Machine-learning estimates, not calculations

surrogate r2SCAN+rVV10 predicts that I41/amd YSi2(001) on P-6m2 ZrTe(11-20) has a W_sep of 1.52 J/m².